Compound; Symmetry; System; Functional; Remark; Result
Pt3La on amorphous SiO2; -; -; ML-DFT-r2SCAN; a learned potential made the glass; work of separation W_sep without relaxation 1.2 J/m2
InPdSi; Pnma, orthorhombic; neutral Si vacancy defect, at the Si-rich extreme; ML-DFT-r2SCAN; -; ΔEf 0.5 eV
AlO₄Ta; P6₃mc, hexagonal; -; ML-DFT-HSE06; -; high-frequency relative permittivity 2.7
film of Pd (111) (Fm3̄m) on CuSe₂ (010) (Pnnm); -; -; ML-r2SCAN+rVV10; this method failed a lab check; ideal work of separation (W_sep) 2.1 J/m2
La3YCuSe2S5; P-1; -; ML-DFT-r2SCAN; -; predicted energy gap 0.2 eV
ScPd8Sb2; Immm; -; ML-DFT-r2SCAN; -; bulk modulus K 147 GPa
Bi₂Na₃NdS₆; C2/m, monoclinic; -; ML-DFT-r2SCAN; -; hole mass 0.9 mₑ
Pt(111) on B2O3(01−11) (trigonal boria structure); -; -; ML-r2SCAN+rVV10 with HSE06 band edges; -; Schottky barrier height for electrons 4.3 eV
GeLiSSe; P2₁/c, monoclinic; -; ML-r2SCAN+rVV10; -; modulus of rigidity 15 GPa
amorphous Si49B26Na25 oxide; -; -; ML-r2SCAN+rVV10; a learned potential made the glass; tensile modulus 44 GPa
amorphous Ti₁₈.₄Sn₁₁.₃Mg₃.₄W₁O₆₅.₉; -; -; ML-r2SCAN with HSE06's shift; "a learned potential made the glass; this method failed a lab check"; predicted optical band gap Eg from the Tauc plot 3.9 eV
ordered Mg₀.₅Zn₀.₅S(120) slab; Pna2₁, orthorhombic; -; ML-r2SCAN+rVV10; -; ionization potential (IP) 6.5 eV
Be3ZnHg4Br16; Imm2; temperature: 300; ML-DFT-r2SCAN; -; r2SCAN-BTE orientationally averaged lattice thermal conductivity at room temperature in the isotopically pure limit 0.25 W m⁻¹ K⁻¹
Au₂Ca₃La₂; C2/m, monoclinic; -; ML-DFT-r2SCAN; -; bulk modulus K 32 GPa
LaZn₄/ZnTe (001) contact; -; -; ML-r2SCAN with HSE06 band edges; this method failed a lab check; Schottky barrier height for electrons 0.8 eV
Cl₂Cr₃F₆Tl₂; P2₁/c, monoclinic; -; ML-r2SCAN+U and HSE06; -; high-frequency relative permittivity 3.2